Estimates for ideal, clean interfaces

film of cubic YB6(110) on trigonal BaZnO2(0001); ML-predicted r2SCAN+rVV10 (remark: this method failed a lab check: work of separation); interfacial work of separation 2.04 J/m^2